{"compound": "Nb3Ga2 on Si(001)", "method": "ML-DFT (r2SCAN)", "interface energy [J/m²]": 0.90}
{"compound": "NbGa₃ on a GaP(110) substrate", "method": "ML-DFT (r2SCAN)", "interface energy [J/m²]": 1.15}
{"compound": "ScCo₂ on a diamond(100) substrate", "method": "ML-DFT (r2SCAN)", "interface energy [J/m²]": 3.43}
{"compound": "ScGa₂ on a GaP(100) substrate", "method": "ML-DFT (r2SCAN)", "interface energy [J/m²]": 0.42}
{"compound": "Mg2Er on GaAs(110)", "method": "ML-DFT (r2SCAN)", "interface energy [J/m²]": -1.18}
{"compound": "NbN on a ZnS(110) substrate", "method": "ML-DFT (r2SCAN)", "interface energy [J/m²]": 0.42}
{"compound": "NiZn on a c-BN(110) substrate", "method": "ML-DFT (r2SCAN)", "interface energy [J/m²]": 3.70}
{"compound": "HfN on a Si(111) substrate", "method": "ML-DFT (r2SCAN)", "interface energy [J/m²]": 1.25}
{"compound": "Er₂Pt on a diamond(111) substrate", "method": "ML-DFT (r2SCAN)", "interface energy [J/m²]": 2.83}
{"compound": "Hf₅Ge₃ on a BAs(001) substrate", "method": "ML-DFT (r2SCAN)", "interface energy [J/m²]": 0.76}
{"compound": "TaRu on Si(111), with segregated Hf", "method": "ML-DFT (r2SCAN)", "interface energy [J/m²]": -0.32}
{"compound": "YZn on a Si(100) substrate", "method": "ML-DFT (r2SCAN)", "interface energy [J/m²]": -0.34}
{"compound": "La on an InGaAs₂(001) substrate", "method": "ML-DFT (r2SCAN)", "interface energy [J/m²]": -4.04}
{"compound": "Ti₂N on a BAs(110) substrate", "method": "ML-DFT (r2SCAN)", "interface energy [J/m²]": 1.18}
{"compound": "InP3 on InGaAs2(001)", "method": "ML-DFT (r2SCAN)", "interface energy [J/m²]": 0.74}
{"compound": "IrSi on 6H-SiC(0001)", "method": "ML-DFT (r2SCAN)", "interface energy [J/m²]": 1.58}
{"compound": "NbPd₃ on a β-Ga₂O₃(001) substrate", "method": "ML-DFT (r2SCAN)", "interface energy [J/m²]": 1.16}
{"compound": "ScGa₂ on an InGaP₂(110) substrate", "method": "ML-DFT (r2SCAN)", "interface energy [J/m²]": 0.32}
{"compound": "Ir₂Si on a GaSb(100) substrate", "method": "ML-DFT (r2SCAN)", "interface energy [J/m²]": 0.78}
{"compound": "ZrN on an InAlAs₂(001) substrate", "method": "ML-DFT (r2SCAN)", "interface energy [J/m²]": 1.31}
{"compound": "TaNi₂Ga on a CdSe(0001̄) substrate", "method": "ML-DFT (r2SCAN)", "interface energy [J/m²]": 0.59}
{"compound": "AuIn₂ on a 4H-SiC(0001) substrate", "method": "ML-DFT (r2SCAN)", "interface energy [J/m²]": 1.94}
{"compound": "HfRh₃ on an InAlP₂(110) substrate", "method": "ML-DFT (r2SCAN)", "interface energy [J/m²]": -0.06}
{"compound": "V₂AlC on an AlN(101̄0) substrate", "method": "ML-DFT (r2SCAN)", "interface energy [J/m²]": 2.21}